compound	functional	valence offset (film less substrate) [eV]
Fm-3m RbI(100) on Fd-3m Ge(110), fit 2	ML-r2SCAN+rVV10 with HSE06 band edges	-2.3